ML estimates (not simulated directly)

InAs0.875Sb0.125/In0.5625Al0.4375Sb on AlAs0.3125Sb0.6875(001) was studied in ML-HSE06 with spin–orbit coupling (remark: this method failed a lab check), where its valence-band offset (InAs₀.₈₇₅Sb₀.₁₂₅ minus In₀.₅₆₂₅Al₀.₄₃₇₅Sb) equals -0.50 eV.